Neural-network predictions for materials that may not exist.

ML-DD-RSH-CAM with spin-orbit coupling gives CsRbLi4Sb2 (space group P21/c) an estimated band gap of 1.62 eV.